A machine-learned model estimated all of the following values to approximate the stated functional; they are not calculations or measurements. Some random noise has been added.

With the estimated r2SCAN functional, the bulk-to-interface transfer energy (dopant energy at the best interface site minus that in the semiconductor) for Ni2Si on Ge(110) with a single Ni interstitial at the interface (remark: an idealized interface) works out to about -1.9 eV.
Question: For the In(101)-on-MgB2(10-11) (aluminium diboride structure) interface carrying 1.3e15 atoms/cm² of Cl (remark: this method has passed no lab check, and failed one on pairs that react), what is the work of separation in estimated r2SCAN+rVV10? Answer: about 1.3 J/m2.
In the case of In occupying one Si site located at the Si(001)/Hf5Ge3 boundary (remark: an idealized interface), the interface segregation energy from estimated r2SCAN is -1.1 eV.
Question: For the 1NN complex of Na substituting for Ge with a single C interstitial in SiGe, ordered as zinc blende (the real alloy is random), what is the binding energy (separated minus paired, all defects neutral) in estimated HSE06? Answer: about 3.2 eV.
Entry for interstitial C with an extra Cl atom between lattice sites as its nearest neighbour in hexagonal La2O3: estimated HSE06 neutral-pair binding energy = about 1.7 eV.
As for Nb at an interstitial site and the Ti_Cu substitutional defect side by side in cuprite Cu2O, the binding energy (separated minus paired, all defects neutral) with estimated HSE06 comes out at about 1.02 eV.
[estimated HSE06] The interstitial trapping energy for Au at an interstitial site held at a single Te4V defect in Si (Fd-3m) (remark: all defects neutral) is 1.1 eV.
Modelling a complex of an extra O atom between lattice sites and the O-on-Si substitution at nearest-neighbour separation in SiGe, ordered as zinc blende (the real alloy is random) with estimated HSE06, one finds that the defect binding energy (pair and separate parts all uncharged, positive means bound) is 1.34 eV.
With estimated r2SCAN, the relaxed work of adhesion for the Sr(001)/Ti-ended Mn5Si3-type Ti5Si3(0001) junction incorporating H at an areal density of 4.9 nm^-2 (remark: not checked against measurements) is 1.3 J/m².
The estimated HSE06 functional places the pair binding energy (energy of the isolated neutral defects minus that of the neutral pair) for a pair of adjacent defects in In2O3 comprising a single Co atom replacing In and the Hf_In substitutional defect at 0.3 eV.
In the case of W at an interstitial site in the interfacial region of Mo3Si (A15)/Ge(110) (remark: an idealized interface), the segregation energy (energy change on moving the dopant from inside the semiconductor to its most stable interface site) from estimated r2SCAN is -3.5 eV.
